We used a machine-learned model to estimate what the named method would give for every value below; these are not calculations or measurements. Some random noise has been added.

Property: relaxed interfacial work of separation; system: Ru(0001) in contact with Zr-terminated CaZrO₃(010) across an interface containing 6.2e14 atoms/cm² of Zr (remark: this method failed a lab check: a work of adhesion's change between two substrates); ML-predicted r2SCAN+rVV10 value: 2.7 J/m2.
If ML-predicted hybrid DFT (HSE06) is used for the Sr–Ti complex (Sr$_\text{N}$–Ti$_\text{i}$) in sinoite (disilicon dinitride oxide), the resulting complex binding energy (positive = bound) for neutral pair from neutral constituents is 2.91 eV.
Within the ML-predicted hybrid DFT (HSE06) approximation, the complex binding energy (> 0 is attractive) for neutral defects for Pd on the Si site paired with Hf at an interstitial site in zinc-blende Si0.5Ge0.5 (#216, ordered mixed crystal) takes the value 2.1 eV.
Question: For F on Ge's site next to O on Ge's site in diamond-cubic Ge (Fd-3m), what is the E<sub>b</sub> for neutral pair from neutral constituents (> 0 is attractive) in ML-predicted hybrid DFT (HSE06)? Answer: about 1.46 eV.
What does ML-predicted DFT (r2SCAN) give for the relaxed work of separation of a layer of Au(111) on a substrate of RuO₂(110) with 9.4 atoms of Mn per square nanometre sandwiched between them (remark: not checked against measurements)? 1.56 J/m2.
Method: ML-predicted DFT (r2SCAN); property: segregation energy (minimum dopant energy over interface sites minus its energy within the semiconductor); structure: the Mg_Si substitutional defect at the Si(001) face beneath a layer of TiGa₃ (relaxed from COD 1533859) (remark: an idealized interface); value: about -2.6 eV.
[ML-predicted hybrid DFT (HSE06)] The binding energy (positive if they attract) (between neutral defects) for an Au–S defect pair (Auᵢ–Sᵢ) in 2H-MoS₂ (P6₃/mmc) is 0.7 eV.
Using ML-predicted hybrid DFT (HSE06), we find that the E_b for neutral defects (energy released on pairing) for a pair made of interstitial Mn and interstitial N in theta-Al2O3 is 5.3 eV.
Evaluating the pair binding energy (neutral pair from neutral constituents, positive if bound) for a pair made of F replacing O and Fe at an interstitial site in monoclinic ZrO₂ (P2₁/c, monoclinic) with ML-predicted hybrid DFT (HSE06) gives about -0.4 eV.
With the ML-predicted hybrid DFT (HSE06) functional, the pairing energy (neutral defects, positive means attraction) for interstitial Al next to interstitial Pd in MgO (Fm-3m) works out to 3.3 eV.
The ML-predicted DFT (r2SCAN) functional places the dopant segregation energy (positive if the dopant prefers the semiconductor interior to every interface site) for Sn occupying one Si site at the interface of Si(110) with an overlayer of IrGa (remark: an idealized interface) at about -1.04 eV.
ML-predicted DFT (r2SCAN) | the Sn-on-Si substitution sitting between the Ti₂Cu₃ film and the Si(001) surface (remark: an idealized interface) | segregation energy | -0.70 eV
For LiF(001) coated with Sn(100), with 4.2e14 atoms/cm² of F at the boundary (remark: this method failed a lab check: a work of adhesion's change between two substrates), we find the ML-predicted r2SCAN+rVV10 work of separation (relaxed separated slabs minus the joined interface, per unit area, with the impurity on its preferred side) to be about 0.3 J/m2.
Applied to the Ag_i defect attached to a monovacancy with two As substituted in its first shell in Si, ML-predicted hybrid DFT (HSE06) gives the incremental binding energy (separate cluster and interstitial minus the combined complex, all neutral) as 4.08 eV.
The ML-predicted hybrid DFT (HSE06) functional places the interstitial binding energy (relative to the existing neutral cluster and a distant neutral interstitial, positive if bound) for the dopant-decorated vacancy Ga4V in elemental silicon-I with interstitial Ta attached at 2.2 eV.
